At the ML-r2SCAN level, NbVTe2Cl6O2F8 (#6) shows a shear modulus of 7.5 GPa. At the ML-r2SCAN level, CsLa2CuS4 (Cmcm) (remark: without LO-TO splitting) shows a highest Γ-point phonon frequency of 312 1/cm.